Surrogate-model predictions for materials that may not exist (not simulated directly):

Compound & Theory & Remark & Formation energy [eV atom⁻¹] \\
\hline
amorphous germanium-tellurium-selenium (35 at.% Ge, 56 at.% Te and 9 at.% Se) & ML-r²SCAN+rVV10 & a learned potential made the glass & 0.03 \\
amorphous Si9Hf9Te82 & ML-r²SCAN+rVV10 & a learned potential made the glass & -0.06 \\
iron-cobalt-boron metallic glass (53 at.% Fe, 28 at.% Co and 19 at.% B) & ML-r²SCAN & a learned potential made the glass & 0.02 \\
a-Al₂₄.₂Sr₁₃.₅Si₇.₂O₃₆.₉N₁₈.₂ & ML-r²SCAN+rVV10 & a learned potential made the glass & -2.56 \\
a-Si₂₀.₈La₉.₃Al₅.₇O₆₄.₂ & ML-r²SCAN+rVV10 & a learned potential made the glass & -3.24 \\
tungsten-aluminum-titanium metallic glass (67 at.% W, 21 at.% Al and 12 at.% Ti) & ML-r²SCAN & a learned potential made the glass & 0.21 \\
amorphous Al7Se52Te41 & ML-r²SCAN+rVV10 & a learned potential made the glass & -0.03 \\
iron-silicon-boron metallic glass (73 at.% Fe, 10 at.% Si and 17 at.% B) & ML-r²SCAN & a learned potential made the glass & -0.03 \\